Estimated by a model fitted to DFT

When Fm-3m YH2(111) on F-43m GaN(110) is calculated with surrogate r2SCAN+rVV10 (remark: this method failed a lab check: work of separation), the work of separation is 2.05 J/m².
When Pm-3n Nb3Ge (111) grown on R-3m Pt2Te3 (0001) is calculated with surrogate r2SCAN+rVV10, the work of separation is 2.26 J/m².
When R-3m CaCN2(01-12) on Fm-3m KH(100) is calculated with surrogate r2SCAN+rVV10, the work of separation is 0.3 J/m².
We ran surrogate r2SCAN+rVV10 on Fd-3m ScNi2(111) on P4/nmm LiOH(001) (remark: this method failed a lab check: work of separation) and found that its work of separation is 1.32 J/m².
We ran surrogate r2SCAN+rVV10 on P-6m2 MoP (0001) grown on P4/nmm BaHI (001) (remark: this method failed a lab check: work of separation) and found that its work of separation is 0.95 J/m².
When P4/mmm FeNi (001) grown on I4/mcm BaTe2 (101) is calculated with surrogate r2SCAN+rVV10 (remark: this method failed a lab check: work of separation), the work of separation is 1.75 J/m².
We ran surrogate r2SCAN+rVV10 on R-3m Y2C (0001) grown on Im-3m Ta (110) and found that its work of separation is 2.85 J/m².
We ran surrogate r2SCAN+rVV10 on Fm-3m Cu (100) grown on I4/mmm TiAl3 (001) and found that its work of separation is 3.35 J/m².
We ran surrogate r2SCAN+rVV10 on a film of Pb (111) on TaN-terminated Ta2N (10−11) (ε-Fe2N structure) (remark: this method has passed no lab check, and failed one on pairs that react) and found that its work of separation is 1.55 J/m².
We ran surrogate r2SCAN+rVV10 on P-31m Ta2N(10-10) on Fm-3m Ag(111) and found that its work of separation is 2.57 J/m².
When Fm-3m YH2 (110) grown on Immm Rb2PtS2 (013) is calculated with surrogate r2SCAN+rVV10 (remark: this method failed a lab check: work of separation), the work of separation is 1 J/m².
We ran surrogate r2SCAN+rVV10 on Fm-3m TiC (100) grown on Pnnm OsAs2 (101) (remark: this method failed a lab check: work of separation) and found that its work of separation is 2.86 J/m².
We ran surrogate r2SCAN+rVV10 on F-43m GaAs (111)B grown on Cmcm AgCuS (001) and found that its work of separation is 1.93 J/m².
We ran surrogate r2SCAN+rVV10 on Imm2 Cu2SnTe3(010) on I4/m Ti5Se4(100) and found that its work of separation is 0.92 J/m².
We ran surrogate r2SCAN+rVV10 on Pm-3m LuPd(100) on C2221 Y3TaO7(010) (remark: this method failed a lab check: work of separation) and found that its work of separation is 1.49 J/m².